Output of a DFT surrogate (not calculations).

Compound & Symmetry & System & Theory & Remark & Result \\
\hline
Cu₃Sc₄Te₈ (copper scandium telluride) & Imm2 & - & ML-HSE06 hybrid DFT & - & estimated VBM–CBM gap 0.0 eV \\
BiAs₃O₉ & Cmcm & - & ML-r2SCAN meta-GGA & - & effective mass of holes 1.8 m_0 \\
La(001) on LaGaO3(120) (orthorhombic perovskite structure) & - & - & ML-r2SCAN+rVV10 & this method failed a lab check & ideal work of separation 2.3 J/m² \\
Ru3Zn4 & P6/mmm & - & ML-r2SCAN meta-GGA & - & modulus of rigidity 74 GPa \\
In₀.₆₂₅Al₀.₀₆₂₅Ga₀.₃₁₂₅As/InAs, pseudomorphic on InAs₀.₅P₀.₅(001) & - & - & ML-HSE06 + SOC & this method failed a lab check & valence band offset ΔE_v (positive if lower in InAs) -0.1 eV \\
TiRuPdAl & P4mm & (101) surface & an ML model of the study of adsorption in HSE06 (starting from r2SCAN's structures) & - & HSE06 adsorption energy of NH₃ -1.1 eV \\
Ta₀.₃₈Ti₀.₃₇Al₀.₂₅ glass & - & - & ML-r2SCAN meta-GGA & a learned potential made the glass & density 8.9 g/cm³ \\
SrCoAs₂O₇ & P2₁/c & - & ML-r2SCAN+U & - & estimated VBM–CBM gap 3.3 eV \\
LaYLi₂O₂Se₂ & Cm & - & ML-r2SCAN meta-GGA & - & formation energy per atom -2.6 eV atom⁻¹ \\
MnRuSi₂ (manganese ruthenium silicide) & P4/mmm & - & ML-r2SCAN meta-GGA & - & estimated VBM–CBM gap 0.0 eV \\
monoclinic NiWO₄(120) on TiO₂(110) [P4₂/mnm], lattice match 2 & - & - & ML-r2SCAN+rVV10 with HSE06 band edges & - & valence band offset ΔE_v (positive if lower in TiO₂) 0.3 eV \\
RaS (radium sulfide) & P6₃/mmc & - & ML-r2SCAN meta-GGA & - & formation energy per atom -2.2 eV atom⁻¹ \\
crystalline Mo₃HfN₄/a-Al₂O₃ interface & - & - & ML-r2SCAN meta-GGA & a learned potential made the glass & unrelaxed W_ad 1.7 J/m² \\
tetragonal BaAu₂O₄(110) on hexagonal ZnO(11-20) & - & - & ML-r2SCAN+rVV10 with HSE06 band edges & - & valence band offset ΔE_v (positive if lower in ZnO) 0.2 eV \\
Zr-Pd-Al compound ZrPd₈Al₂ & Immm & - & ML-r2SCAN meta-GGA & - & bulk elastic modulus 167 GPa \\
K₀.₅₅Ge₀.₄₅O₁.₁₇₅ glass & - & - & ML-r2SCAN+rVV10 & a learned potential made the glass & density 3.4 g/cm³ \\